These calculated values have been blurred a little, so none is exact

* θ-Al2O3, N on O's site next to a vacancy of O: approximate HSE06 binding energy (attraction positive) for N_O(-1) + v_O(0) → N_O–v_O(-1) 0.62 eV
* wurtzite AlN, Zn_Al-Zr_Al complex: approximate HSE06 binding energy (Fermi level at the valence band's top) -0.1 eV